Formula	Symmetry	System	Theory	Remark	Result
ordered Cd0.875Zn0.125Te	F-43m	I interstitial	an ML model of the study of a defect (r2SCAN+rVV10, against HSE06's band edges)	further charges may be stable	defect's formation energy in mid-gap, under the growth that favours it 2.26 eV
sodium lithium neptunium sulfide (Na2LiNpS4)	P2/m	H interstitial	an ML model of the study of a defect (r2SCAN+rVV10, against HSE06's band edges)	further charges may be stable	defect's formation energy in mid-gap, under the growth that favours it 0.76 eV
lanthanum molybdenum sulfide (La2Mo6S9)	P-1	interstitial Mo, in the growth that favours it most	ML-r2SCAN with HSE06 band edges	further charges may be stable	formation energy with Fermi level in mid gap 2.22 eV
LaSm3Ge2O10	P-4	Ca atom occupying a Sm lattice site, in the growth that favours it most	ML-r2SCAN with HSE06 band edges	further charges may be stable	formation energy with Fermi level in mid gap -0.10 eV
arsenic triselenide	Pna21	F atom occupying a Se lattice site, in the growth that favours it most	ML-r2SCAN with HSE06 band edges	further charges may be stable	formation energy with Fermi level in mid gap 1.09 eV
mercury zinc telluride (HgZn2Te3)	Cc	Cl interstitial	an ML model of the study of a defect (r2SCAN+rVV10, against HSE06's band edges)	further charges may be stable	defect's formation energy in mid-gap, under the growth that favours it 2.02 eV
BaCaO2	Pnma	Sr on Ca's site, in the growth that favours it most	ML-r2SCAN with HSE06 band edges	further charges may be stable	formation energy with Fermi level in mid gap 0.14 eV
cadmium zinc selenide (CdZn2Se3)	Cc	Au atom occupying a Zn lattice site	an ML model of the study of a defect (r2SCAN+rVV10, against HSE06's band edges, with one trapped carrier's self-interaction removed)	further charges may be stable	defect's formation energy in mid-gap, under the growth that favours it 0.98 eV
Mg13Al2O16	C2/m	C on O's site, in the growth that favours it most	ML-r2SCAN with HSE06 band edges	further charges may be stable	formation energy with Fermi level in mid gap 4.53 eV
Cd3ZnSe4	P-43m	interstitial Se, in the growth that favours it most	ML-r2SCAN+rVV10 with HSE06 band edges	further charges may be stable	formation energy with Fermi level in mid gap 1.52 eV
yttrium gallium nitride (YGa3N4)	Cm	Ni interstitial	an ML model of the study of a defect (r2SCAN, against HSE06's band edges)	further charges may be stable	defect's formation energy in mid-gap, under the growth that favours it 2.00 eV
yttrium copper selenide (YCuSe2)	Pnma	interstitial Y, in the growth that favours it most	ML-r2SCAN with HSE06 band edges	further charges may be stable	formation energy with Fermi level in mid gap 3.53 eV
Ba2Zr7O16	R-3	Zr vacancy, in the growth that favours it most	ML-r2SCAN with HSE06 band edges	further charges may be stable	formation energy with Fermi level in mid gap 2.68 eV
ordered Mg0.75Cd0.25Te0.25Se0.75	Cm	interstitial Te, in the growth that favours it most	ML-r2SCAN+rVV10 with HSE06 band edges	further charges may be stable	formation energy with Fermi level in mid gap 2.02 eV
silver indium sulfide	R-3m	F atom occupying a S lattice site, in the growth that favours it most	ML-r2SCAN with HSE06 band edges	further charges may be stable	formation energy with Fermi level in mid gap 0.15 eV
magnesium chromium nitride (Mg3CrN4)	P-62m	Pb atom occupying a Mg lattice site, in the growth that favours it most	ML-r2SCAN with HSE06 band edges	further charges may be stable	formation energy with Fermi level in mid gap 2.10 eV